# ML estimates (not simulated directly)

compound, symmetry, method, remark, estimated band gap [eV]
magnesium calcium oxide (MgCa5O6), Cmc21, ML-HSE, -, 5.36
LaTi3Bi5I4O13, P-1, ML-HSE, -, 2.31
Ag4OF2, I4/mmm, ML-HSE, -, 0.44
Na2BeSnS4, I-4, ML-PBE0, -, 4.30
indium gallium arsenide (In7GaAs8), F-43m, ML-DD-r2SCANH with spin-orbit coupling, -, 0.34
francium cesium thallium iodide (FrCsTl3I5), P-3c1, ML-HSE, -, 3.40
calcium indium nitride (Ca7InN4), Pbam, ML-HSE, -, 0.00
Sc2Mg4N, P-3m1, ML-HSE, -, 0.00
cesium rhenium oxide (Cs5ReO6), C2/m, ML-HSE, -, 3.35
Mo16O16(SO3)7(SeO3), P1, ML-HSE, -, 1.74
AgBe2Hf3O6, C2/m, ML-HSE, -, 0.00
Gd4Zr3O12, P-1, ML-HSEsol, -, 5.71
AgCa2WO4N, P4mm, ML-HSE, -, 2.26
KPa(SbO4)2, P-3, ML-HSE, -, 4.47
Th2GeYN5, Cmc21, ML-HSE, -, 1.61
Y3NO6, C2, ML-HSE, -, 3.61
Y8Ge3BiTe4, R-3m, ML-HSE, -, 0.00
MgSc4Te4Se, R3m, ML-HSE, -, 0.00
bismuth copper oxide (BiCuO2), R-3m, ML-HSE, -, 1.76
thallium zinc rhodium sulfide (Tl3ZnRh2S6), C2/m, ML-HSE, -, 0.00
strontium manganese aluminum sulfide (Sr2MnAl3S8), R-3m, ML-HSE, -, 0.17
Ra2HfOF6, Cc, ML-DD-r2SCANH with spin-orbit coupling, -, 9.74
Na21AlZr12O35(NO2), Cm, ML-HSE, -, 2.30
praseodymium nickel boride (PrNi5B2), Immm, ML-HSE, 4f levels left out, 0.00
Ca25NiS24, Immm, ML-G0W0 with spin-orbit coupling, -, 2.49
gallium copper nickel antimonide (GaCu2Ni8Sb3), Cmcm, ML-HSE, -, 0.00
LaMoN3, Pna21, ML-HSE, -, 1.77
Ba3Na9Sb3TeSe14, Pna21, ML-HSE, -, 2.12
strontium zirconium tin oxide (Sr4Zr3SnO12), P21, ML-HSE, -, 5.70
TaOBr3, P21/m, ML-HSE, -, 3.37
C4H6O6, P-1, ML-HSE, -, 5.83
LiYAlVN4, I-4, ML-HSE, -, 3.15